formula & theory & remark & result \\
\hline
hexagonal V$_2$AlC(0001) on a tetragonal ZnGa$_2$S$_4$(100) substrate & ML-r2SCAN+rVV10 & this method failed a lab check & work of separation 2.56 J/m2 \\
Co2Si on AlN(0001) & ML-r2SCAN with HSE06 band edges & this method failed a lab check & Schottky barrier to the conduction band 2.54 eV \\